Approximate values from a learned model for materials that may not exist (not first-principles results)

Within an ML model of a dielectric-dependent hybrid + SOC, KNbO3/KTa0.5Nb0.5O3 on KNbO3(001) (remark: this method failed a lab check) is found to have a conduction band offset Ec(KTa0.5Nb0.5O3) − Ec(KNbO3) of 0.3 eV.

Within an ML model of a dielectric-dependent hybrid + SOC, the junction between β-Ga2O3 and β-(Al0.125Ga0.875)2O3, coherently strained to (010)-oriented β-In0.25Ga1.75O3 (remark: this method failed a lab check) is found to have a conduction band offset Ec(β-Al0.25Ga1.75O3) − Ec(β-Ga2O3) of 0.2 eV.

Within an ML model of a dielectric-dependent hybrid + SOC, Ca0.5Pb0.5SnO3/PbZrO3 on KTaO3(001) (remark: this method failed a lab check) is found to have a conduction band offset Ec(PbZrO3) − Ec(Ca0.5Pb0.5SnO3) of -0.2 eV.

β-In0.25Ga1.75O3/β-Al0.75Ga1.25O3 on β-Al0.5Ga1.5O3(010) was studied in an ML model of a dielectric-dependent hybrid + SOC (remark: this method failed a lab check), where its conduction band offset Ec(β-Al0.75Ga1.25O3) − Ec(β-In0.25Ga1.75O3) equals 1.1 eV.

Within an ML model of a dielectric-dependent hybrid + SOC, the junction between LaScO3 and KTaO3, coherently strained to (001)-oriented LaGa0.5Y0.5O3 (remark: this method failed a lab check) is found to have a conduction band offset Ec(KTaO3) − Ec(LaScO3) of -2.5 eV.

Within an ML model of a dielectric-dependent hybrid + SOC, the junction between β-AlIn0.25Ga0.75O3 and β-Al1.5In0.25Ga0.25O3, coherently strained to (010)-oriented β-Al0.75In0.25GaO3 (remark: this method failed a lab check) is found to have a conduction band offset Ec(β-Al1.5In0.25Ga0.25O3) − Ec(β-AlIn0.25Ga0.75O3) of 0.4 eV.

Within an ML model of a dielectric-dependent hybrid + SOC, the junction between β-Al0.5In0.25Ga1.25O3 and β-(Al0.625Ga0.375)2O3, coherently strained to (010)-oriented β-Al0.75In0.5Ga0.75O3 (remark: this method failed a lab check) is found to have a conduction band offset Ec(β-Al1.25Ga0.75O3) − Ec(β-Al0.5In0.25Ga1.25O3) of 1.0 eV.

the junction between K0.5Ag0.5NbO3 and NaSbO3, coherently strained to (001)-oriented NaNbO3 was studied in an ML model of a dielectric-dependent hybrid + SOC (remark: this method failed a lab check), where its conduction band offset Ec(NaSbO3) − Ec(K0.5Ag0.5NbO3) equals -0.4 eV.

Within an ML model of a dielectric-dependent hybrid + SOC, the junction between Sr0.5Pb0.5Hf0.25Sn0.75O3 and AgNbO3, coherently strained to (001)-oriented AgNbO3 (remark: this method failed a lab check) is found to have a conduction band offset Ec(AgNbO3) − Ec(Sr0.5Pb0.5Hf0.25Sn0.75O3) of -1.9 eV.

Within an ML model of a dielectric-dependent hybrid + SOC, the junction between β-AlIn0.25Ga0.75O3 and β-Al1.25In0.25Ga0.5O3, coherently strained to (010)-oriented β-AlIn0.25Ga0.75O3 (remark: this method failed a lab check) is found to have a conduction band offset Ec(β-Al1.25In0.25Ga0.5O3) − Ec(β-AlIn0.25Ga0.75O3) of 0.1 eV.

Within an ML model of a dielectric-dependent hybrid + SOC, the junction between PbHf0.25Sn0.75O3 and BiGaO3, coherently strained to (001)-oriented K0.5Ag0.5TaO3 (remark: this method failed a lab check) is found to have a conduction band offset Ec(BiGaO3) − Ec(PbHf0.25Sn0.75O3) of 0.1 eV.

Within an ML model of a dielectric-dependent hybrid + SOC, β-AlIn0.25Ga0.75O3/β-Al1.25In0.25Ga0.5O3 on β-Al1.25In0.5Ga0.25O3(−201) (remark: this method failed a lab check) is found to have a conduction band offset Ec(β-Al1.25In0.25Ga0.5O3) − Ec(β-AlIn0.25Ga0.75O3) of 0.1 eV.

the junction between β-Al0.5In0.25Ga1.25O3 and β-Al1.25In0.25Ga0.5O3, coherently strained to (001)-oriented β-Al0.75Ga1.25O3 was studied in an ML model of a dielectric-dependent hybrid + SOC (remark: this method failed a lab check), where its conduction band offset Ec(β-Al1.25In0.25Ga0.5O3) − Ec(β-Al0.5In0.25Ga1.25O3) equals 0.5 eV.

the junction between β-(Al0.75Ga0.25)2O3 and β-(Al0.375Ga0.625)2O3, coherently strained to (−201)-oriented β-Lu2O3 was studied in an ML model of a dielectric-dependent hybrid + SOC (remark: this method failed a lab check), where its conduction band offset Ec(β-Al0.75Ga1.25O3) − Ec(β-Al1.5Ga0.5O3) equals -0.6 eV.

Within an ML model of a dielectric-dependent hybrid + SOC, Ca0.5Pb0.5Zr0.5Hf0.5O3/K0.5Na0.5SbO3 on AgTa0.75Nb0.25O3(001) (remark: this method failed a lab check) is found to have a conduction band offset Ec(K0.5Na0.5SbO3) − Ec(Ca0.5Pb0.5Zr0.5Hf0.5O3) of -3.6 eV.

Within an ML model of a dielectric-dependent hybrid + SOC, the junction between BaZr0.75Hf0.25O3 and PbHfO3, coherently strained to (001)-oriented PbHfO3 (remark: this method failed a lab check) is found to have a conduction band offset Ec(PbHfO3) − Ec(BaZr0.75Hf0.25O3) of -0.8 eV.